Note: every value here is a machine-learned estimate of the named method's result; none was calculated or measured. Some random noise has been added.

[ML-HSE06] The pair binding strength (energy by which the neutral pair lies below its separate neutral constituents) for an interstitial Mn atom adjacent to the B interstitial in α-Al2O3 is 2.4 eV.
Modelling zinc-blende ZnSe with one Pd atom in an interstitial position sitting right next to the O_Se substitutional defect with ML-HSE06, one finds that the neutral complex binding energy is about 0.7 eV.
Modelling substitutional Cl on the C site paired with B substituting for Si at nearest-neighbour distance in 4H-SiC with ML-HSE06, one finds that the neutral-pair binding energy (positive when the pair is more stable than its separate neutral parts) is 4.78 eV.
Q: What is the ML-HSE06 binding energy (cost of moving the two defects far apart, all species neutral) for ZnO with substitutional As on the O site sitting right next to a single Y atom replacing Zn? A: 0.8 eV.
Our ML-HSE06 estimate of the pair dissociation energy (energy needed to split the neutral pair into isolated neutral defects) for one Ta atom in an interstitial position in the first coordination shell of Cd substituting for Ge in quartz-type GeO2 is 7.35 eV.
For a system consisting of one Hf atom in an interstitial position with one As atom in place of a host Zn atom as its nearest neighbour in InGaZnO4 (P2/m), the ML-HSE06 pair stabilization energy (energy saved by combining two neutral defects into a neutral complex) is 0.61 eV.
The ML-HSE06 number for the complex binding energy (sum of the two neutral formation energies minus that of the neutral pair) of the 1NN complex of one P atom in place of a host S atom with substitutional N on the S site in bulk 2H-WS2 is 0.8 eV.
The ML-HSE06 pairwise binding energy for the 1NN complex of an interstitial Al atom with the Ba_Ga substitutional defect in GaP (F-43m) (remark: all defects neutral) is 2.8 eV.
The ML-HSE06 value of the complex binding energy (sum of the two neutral formation energies minus that of the neutral pair) for Cl on the O sublattice and the Li_Sc substitutional defect side by side in Sc2O3 (Ia-3) is about 5.84 eV.
Density functional theory with ML-HSE06 puts the association energy (energy released on pairing, with all species neutral) for substitutional Cl on the Sb site adjacent to N at a site normally held by Sb in GaSb (F-43m) at 1.27 eV.
In the ML-HSE06 description of SnO2 (P42/mnm) containing Zr at an interstitial site and the Li interstitial as nearest neighbours, the defect-pair binding energy (all species neutral, positive for attraction) is 0.2 eV.
Evaluating the pair stabilization energy (energy saved by combining two neutral defects into a neutral complex) for a pair of adjacent defects in ZrO2 (P21/c) comprising the Mo_i defect and an extra Ag atom between lattice sites with ML-HSE06 gives -0.1 eV.
The table lists the ML-HSE06 neutral complex binding energy for P substituting for Te in the first coordination shell of a single Ni adatom in monolayer MoTe2 as 0.8 eV.
With exchange and correlation described by ML-HSE06, the pair dissociation energy (energy needed to split the neutral pair into isolated neutral defects) for Li substituting for Al next to Fe at an interstitial site in θ-Al2O3 is 7.8 eV.
The ML-HSE06 binding energy (energy released when two neutral defects form a neutral pair) for Te on the S sublattice and P substituting for S side by side in zinc-blende ZnS is 0.8 eV.
